# Output of a DFT surrogate for materials that may not exist

Compound & Theory & Remark & E$_{form}$ [eV atom⁻¹] \\
\hline
amorphous Al70Si19Ti11 oxide & ML-r2SCAN & a learned potential made the glass & -3.08 \\
amorphous S25Sb5Te70 & ML-r²SCAN+D3 & a learned potential made the glass & 0.08 \\
amorphous Sc56Sb44 oxide & ML-r2SCAN & a learned potential made the glass & -2.68 \\
amorphous Al50Sc34Si16 oxide & ML-r2SCAN & a learned potential made the glass & -3.28 \\